| Formula | Symmetry | Functional | Permittivity at 633 nm (ε2) |
|---|---|---|---|
| Mn₃Co | Cmcm, no. 63 | ML-DFT (r2SCAN) | 24.4 |